Estimates from a network trained on simulations for materials that may not exist:

1. PdPt₅ [Cmmm], (131) surface plane: ML-RPBE ΔE_N (RPBE) 0.52 eV
2. Nb4N5 [C2/m], (31-2) surface: ML-RPBE ΔE_H (RPBE) 0.02 eV
3. Rh₂Ho₃Ge₃ [Cmcm], (010) surface plane: ML-DFT (r2SCAN) r2SCAN Ead(H₂O) -0.86 eV
4. ZrReSb [P-62m], (11-21) surface: an ML model of the study of adsorption in HSE06 (starting from r2SCAN's structures) HSE06 adsorption energy of O -1.76 eV
5. Sr6ScBi2Rh6 [P-62m], (20-21) surface: an ML model of the study of adsorption in HSE06+D4 (starting from r2SCAN's structures) N adsorption energy (HSE06+D4) -0.86 eV
6. PtIn₃Ru₄ [P2/m], (001) surface plane: ML-RPBE ΔE_H (RPBE) -0.09 eV
7. InLu₃O₆ [Pcca], (011) surface plane: ML-RPBE CO adsorption energy using the revised PBE functional of Hammer, Hansen and Nørskov -0.50 eV
8. Nd3ZnO [Cmcm], (130) surface: ML-RPBE ΔE_H (RPBE) -0.83 eV
9. TiCr₂S₄ [C2/m], (20-1) surface plane: an ML model of the study of adsorption in HSE06 (starting from r2SCAN's structures) HSE06 adsorption energy of F -0.63 eV
10. YSnPd₅ [P4/mmm], (001) surface plane: an ML model of the study of adsorption in HSE06 (starting from r2SCAN's structures) adsorption energy E_ads of CO calculated with the HSE06 hybrid functional -1.54 eV
11. FeMg₄O₅ [Immm], (010) surface plane: ML-RPBE CO adsorption energy using the revised PBE functional of Hammer, Hansen and Nørskov -0.51 eV
12. Mg16CoAl12 [Cm], (11-1) surface: ML-RPBE OH adsorption energy using the revised PBE functional of Hammer, Hansen and Nørskov -1.51 eV
13. In₂CaSe₄ [Fddd], (112) surface plane: ML-RPBE ΔE_H (RPBE) 0.74 eV
14. Pd₄RuTi₅ [Pnnm], (110) surface plane: ML-DFT (r2SCAN) r2SCAN Ead(H₂O) -0.92 eV
15. full-Heusler ZrCo₂Si, (110) surface plane: an ML model of the study of adsorption in HSE06 (starting from r2SCAN's structures) HSE06 adsorption energy of H -0.99 eV
16. Ni4TcGe3 [Pm], (011) surface: ML-RPBE ΔE_H (RPBE) -0.50 eV